A machine-learned model estimated all of the following values to approximate the stated functional; they are not calculations or measurements. Some random noise has been added.

According to surrogate HSE06, the pair dissociation energy (energy needed to split the neutral pair into isolated neutral defects) for the As-on-O substitution and a single C atom replacing O on neighbouring sites in GeO2 (P42/mnm) equals 2.4 eV.
Our surrogate HSE06 estimate of the pair dissociation energy (energy needed to split the neutral pair into isolated neutral defects) for substitutional Fe on the Ti site and the Cr interstitial side by side in tetragonal SrTiO3 is about 4.3 eV.
For a system consisting of an adsorbed Au atom adjacent to one Zr atom adsorbed on the sheet in monolayer MoSe2, the surrogate HSE06 association energy (energy released on pairing, with all species neutral) is about 2.15 eV.
Surrogate HSE06 neutral binding energy (referenced to the two isolated neutral defects, positive if pairing is favoured) for an interstitial Zn atom adjacent to one Pt atom in an interstitial position in zinc-blende CdTe: about 1.4 eV.
[surrogate HSE06] The binding energy (energy released when two neutral defects form a neutral pair) for one Co atom in an interstitial position and one Al atom in an interstitial position in adjacent positions in the orthorhombic Si2N2O lattice is 2.5 eV.
The short answer is that the surrogate HSE06 defect-pair binding energy (all species neutral, positive for attraction) for one Fe atom in an interstitial position in the first coordination shell of the vanadium interstitial in rutile SnO2 is about -0.3 eV.
As for the first-neighbour pair formed by a single N vacancy and a single Pt atom replacing B in BN (F-43m), the neutral binding energy (referenced to the two isolated neutral defects, positive if pairing is favoured) with surrogate HSE06 comes out at 6.70 eV.
The surrogate HSE06 result for the neutral-pair binding energy of the nearest-neighbour configuration of Si substituting for S and the S adatom in monolayer MoS2 is about 2.38 eV.
The binding energy (energy released when two neutral defects form a neutral pair) obtained with surrogate HSE06 for P at a site normally held by Si immediately neighbouring P substituting for Si in α-quartz SiO2 is 1.8 eV.
